crystal & method & remark & result \\
\hline
amorphous La0.8Sm0.2O1.5 on SiGe3 & ML-r2SCAN with hybrid band edges & a learned potential made the glass; this method failed a lab check; 4f levels left out & electron injection barrier 2.39 eV \\
CaCl2 (010)/Cu3TaTe4 (110) stack & ML-r2SCAN+rVV10 & this method failed a lab check & work of separation W_sep 0.42 J/m^2 \\